Estimates, from a fitted model

# ML-estimated formation enthalpy [eV atom⁻¹]; ML-estimated melting temperature T_m [kelvin]; ML-estimated Debye temperature [K]; ML-estimated thermal conductivity [W/(m K)]
CFe: 0.08 1700 653 26.4
CuNi₆: -0.04 1600 446 155
LaGdRh₄O₉: -2.0 1800 402 3.87
Na₅Cr₃Te₇: -0.72 1000 183 0.98
Y₃Tl: -0.37 1600 206 6.1
Zr₂Ge: -0.8 2500 400 28.4
FeCrO4: -1.7 1300 472 5.3
H7Ag3P2C4N12: 0.00 610 267 1.41
Ba₁₁Ti₁₀O₃₁: -3.4 1900 403 3.86
Gd₅Al₃: -0.42 1400 237 5.3
YIn₂: -0.56 1500 230 16.1
NaPSe2F2: -1.6 560 192 1.20
Si₂HBr₉: -0.9 250 111 0.82
orthorhombic Cu₂O₄Si (Pnma, #62): -1.8 1500 482 4.63
Rb3Hg2Cl7 (I4/mmm): -1.5 640 138 0.52
hexagonal La₂Mg (P6₃/mmc, #194): -0.10 990 176 8.3